Estimates for ideal, clean interfaces

{"formula": "CoPt(101) (P4/mmm) on a CdGeAs₂(101) (I4̄2d) substrate", "xc": "ML-estimated r²SCAN+rVV10", "remark": "this method failed a lab check: work of separation", "work of separation [J/m²]": 1.71}
{"formula": "Pm-3m LuMg(110) on I41/amd HfSiO4(101)", "xc": "ML-estimated r²SCAN+rVV10", "remark": "this method failed a lab check: work of separation", "work of separation [J/m²]": 2.21}
{"formula": "ZnCO₃(101̄4) (R3̄c) on a CaO₂(001) (I4/mmm) substrate", "xc": "ML-estimated r²SCAN+rVV10", "work of separation [J/m²]": 0.41}
{"formula": "Fm-3m Co2FeAl(110) on P42/mnm RuO2(100)", "xc": "ML-estimated r²SCAN+rVV10", "work of separation [J/m²]": 3.03}